# Values estimated by a neural network

Within ML-r²SCAN with hybrid band edges, B0.9La0.1O1.5 deposited on germanium (remark: a learned potential made the glass; this method failed a lab check) is found to have a CBO (B0.9La0.1O1.5 relative to Ge) of 4.57 eV.
Within ML-r2SCAN, Mg2Co3Ni4S2O10 (space group No. 11) (remark: without LO-TO splitting) is found to have a highest-frequency Γ mode without LO–TO splitting of 780 cm^-1.
Within ML-r2SCAN, Sc3Co7Al2 (space group R-3m) is found to have an incompressibility of 136 GPa.
A Ni atom occupying a Np lattice site in sodium lithium neptunium sulfide Na2LiNpS4 (space group No. 10) was studied in an ML model of the study of a defect (r²SCAN, against HSE06's band edges) (remark: further charges may be stable), where its defect formation energy E_f (EF at midgap, most favorable chemical potentials) equals 1.67 eV.
An O atom occupying a Sb lattice site in zinc antimonide ZnSb (space group No. 61) (at the allowed chemical potentials that minimize its formation energy) was studied in ML-r²SCAN with HSE06 band edges (remark: further charges may be stable), where its defect formation energy at mid-gap equals 1.99 eV.
Within ML-r2SCAN, the Al–Ta antisite pair in strontium aluminum tantalum oxide Sr2AlTaO6 (space group No. 225) (charge: 0) is found to have a swap energy ΔE_swap for two nearby atoms of 1.26 eV.
Mg4Be3Si3O13 (space group P-43n) was studied in ML-r²SCAN, quasi-harmonic to first order, where its αV/3 at 300 K (r2SCAN) equals 3.0 ppm/K.
Within ML-r2SCAN, amorphous Mg64S36 oxynitride with 6% N (remark: a learned potential made the glass) is found to have an energy of formation of -2.59 eV atom⁻¹.